Estimated by a model fitted to DFT

[ML-estimated r2SCAN+rVV10] cubic ScNiBi(110)/orthorhombic Na2PtO2(001) interface: work per unit area to separate the interface into two free surfaces = 1 J m-2
[ML-estimated r2SCAN+rVV10] cubic TiN(100)/hexagonal KSnAs(10-10) interface (remark: this method failed a lab check: work of separation): work per unit area to separate the interface into two free surfaces = 0.7 J m-2
[ML-estimated r2SCAN+rVV10] trigonal TiSe2(0001)/TiSi2(111) (Fddd) interface: work per unit area to separate the interface into two free surfaces = 0.5 J m-2
[ML-estimated r2SCAN+rVV10] hexagonal ThNi2(10-10)/rhombohedral RbTbS2(10-14) interface (remark: this method failed a lab check: work of separation): work per unit area to separate the interface into two free surfaces = 1.6 J m-2
[ML-estimated r2SCAN+rVV10] orthorhombic CsPbBr3(010)/cubic Co3O4(100) interface: work per unit area to separate the interface into two free surfaces = 1 J m-2
[ML-estimated r2SCAN+rVV10] cubic LaZn(100)/cubic HfO2(111) interface (remark: this method failed a lab check: work of separation): work per unit area to separate the interface into two free surfaces = 1.4 J m-2
[ML-estimated r2SCAN+rVV10] I4/mcm Nb5Si3(100) on Cmcm Hf3AlN(021): work per unit area to separate the interface into two free surfaces = 3.9 J m-2
[ML-estimated r2SCAN+rVV10] P6/mmm YGa2(0001) on Pm-3n Cr3Si(111): work per unit area to separate the interface into two free surfaces = 3.4 J m-2
[ML-estimated r2SCAN+rVV10] cubic Pd(100)/tetragonal W2B(101) interface: work per unit area to separate the interface into two free surfaces = 5.1 J m-2
[ML-estimated r2SCAN+rVV10] cubic K(110)/hexagonal CuS(0001) interface: work per unit area to separate the interface into two free surfaces = 1.4 J m-2
[ML-estimated r2SCAN+rVV10] cubic Co(100)/cubic IrSb3(110) interface (remark: this method failed a lab check: work of separation): work per unit area to separate the interface into two free surfaces = 2.8 J m-2
[ML-estimated r2SCAN+rVV10] hexagonal Mg(0001)/tetragonal PrOI(001) interface (remark: this method failed a lab check: work of separation): work per unit area to separate the interface into two free surfaces = 0.2 J m-2